Machine-learning estimates, not calculations

compound	functional	remark	ideal work of separation (W<sub>sep</sub>) [J/m2]
La(0001) (P6<sub>3</sub>/mmc) on a ZnS(0001)A (P6<sub>3</sub>mc) substrate	estimated r2SCAN+rVV10	this method failed a lab check: work of separation	1.8
P6/mmm MgB2(10-11) on P63/mmc ZrNi3(0001)	estimated r2SCAN+rVV10	-	3.61
P4/mmm NbIr(100) on P-4m2 CdZnTe2(100) [zincblende (110)]	estimated r2SCAN+rVV10	this method failed a lab check: work of separation	1.97
P-3m1 Mg3Sb2(10-11) on Fm-3m KCl(100)	estimated r2SCAN+rVV10	-	0.4
ScB<sub>12</sub>(110) (Fm-3m) on a Ti<sub>3</sub>InN(111) (Pm-3m) substrate	estimated r2SCAN+rVV10	-	4.55
Pd(100) (Fm-3m) on a WSi<sub>2</sub>(001) (I4/mmm) substrate	estimated r2SCAN+rVV10	-	4.83
Pt(110) (Fm-3m) on a GeTe(110) (Fm-3m) substrate	estimated r2SCAN+rVV10	this method failed a lab check: work of separation	2.96
NiGe(101) (Pnma) on an Y<sub>2</sub>BiO<sub>2</sub>(103) (I4/mmm) substrate	estimated r2SCAN+rVV10	-	1.55
HfC(100) (Fm-3m) on a Nb<sub>3</sub>Si<sub>2</sub>(100) (P4/mbm) substrate	estimated r2SCAN+rVV10	-	2.69
Ti<sub>3</sub>AlC(100) (Pm-3m) on an YCu<sub>5</sub>(0001) (P6/mmm) substrate	estimated r2SCAN+rVV10	-	3.12
Fm-3m ZrB12(110) on P4/mmm TaRu(110)	estimated r2SCAN+rVV10	-	4.71
TaN(100) (Fm-3m) on a W(110) (Im-3m) substrate	estimated r2SCAN+rVV10	-	4.14